Estimates for ideal, clean interfaces

{"formula": "film of CuS(0001) on SrF₂(111)", "xc": "ML-r²SCAN+rVV10", "remark": "this method failed a lab check: work of separation", "work of separation [J/m²]": 0.47}
{"formula": "film of Ag₂ZnSnS₄(001) on MnSe(100)", "xc": "ML-r²SCAN+rVV10", "work of separation [J/m²]": 0.77}